Rough figures, taken from calculations and perturbed at random.

With approximate DFT-HSE06, the binding energy (positive if they attract) (Fermi level at the conduction band's bottom) for the Sn-Sn pair (SnGa–SnGa) in wurtzite GaN is about -0.18 eV.
In this work, the binding energy (positive if they attract) (S_N(+1) + v_N(0) → S_N–v_N(+1)) for the vacancy-S pair (VN–SN) in BN (F-43m, #216) (remark: S_N–v_N can rearrange into a lower defect; v_N can rearrange into a lower defect) at the approximate PBE0 level is about 1.17 eV.
In the case of the N-O pair (N_{i}–O_{C}) in 4H-CSi (remark: O_C–N_i(0) can rearrange into a lower defect; O_C–N_i can rearrange into a lower defect; N_i can rearrange into a lower defect), the binding energy (positive if they attract) (O_C(+1) + N_i(-1) → O_C–N_i(0)) from approximate DFT-HSE06 is 2.92 eV.
Turning to N on O's site next to interstitial H in Si2N2O (Cmc21), the approximate DFT-r2SCAN binding energy (positive if they attract) (N_O(0) + H_i(+1) → N_O–H_i(+1)) amounts to about -0.3 eV.
For the N-N pair (NO–NO) in monoclinic O2Zr, approximate DFT-HSE06 gives the binding energy (positive if they attract) (N_O(-1) + N_O(+2) → N_O–N_O(+1)) as about 2.13 eV.
In the case of the vacancy-B pair (VSi–BSi) in Si-I, the binding energy (positive if they attract) (B_Si(-1) + v_Si(0) → B_Si–v_Si(-1)) from approximate DFT-r2SCAN is about 0.56 eV.
The predicted binding energy (positive if they attract) (Li_Al(+1) + Y_Al(0) → Li_Al–Y_Al(+1)) for the Y-Li pair (YAl–LiAl) in wurtzite AlN (remark: the host may rearrange around Li_Al–Y_Al(+1)), using approximate DFT-r2SCAN, is about 0.01 eV.
The entry for the Si-Be pair (SiGa–BeGa) in CuAu-type In0.5Ga0.5As (compositionally ordered alloy) (remark: Be_Ga–Si_Ga(0) can rearrange into a lower defect) records the approximate DFT-HSE06 binding energy (positive if they attract) (Be_Ga(-1) + Si_Ga(+1) → Be_Ga–Si_Ga(0)) as 0.06 eV.
The binding energy (positive if they attract) (La_Hf(+1) + H_i(+1) → La_Hf–H_i(+2)) obtained with approximate PBE0 for the H-La pair (H_{i}–La_{Hf}) in HfO2 (Pca21, #29) (remark: the host may rearrange around La_Hf–H_i(+2); the host may rearrange around La_Hf(+1)) is 0.3 eV.
According to approximate DFT-HSE06, the binding energy (positive if they attract) (Fermi level at the conduction band's bottom) for the Zn-Mg pair (ZnAl–MgAl) in alpha-Al2O3 (R-3c, #167) equals -0.9 eV.
The approximate DFT-HSE06 value of the binding energy (positive if they attract) (N_O(-1) + H_i(+1) → N_O–H_i(0)) for N on O's site next to interstitial H in monoclinic HfO2 (P21/c) is about 0.79 eV.
System: the Al-Al pair (AlSi–AlSi) in 4H-CSi; functional: approximate DFT-HSE06; binding energy (positive if they attract) (Al_Si(-1) + Al_Si(0) → Al_Si–Al_Si(-1)): about 0.02 eV.
In approximate PBE0, the binding energy (positive if they attract) (La_Hf(-1) + Ta_Hf(-1) → La_Hf–Ta_Hf(-2)) associated with the Ta-La pair (TaHf–LaHf) in monoclinic HfO2 (P21/c, #14) is -0.08 eV.
